Predictions of a model fitted to DFT (not simulated directly).

* film of YPt₃ (111) (Pm3̄m) on AlGaN₂ (100) (Pmc2₁) [wurtzite (11-20)]: ML-r²SCAN+rVV10 (remark: this method failed a lab check) work of separation 2.43 J/m²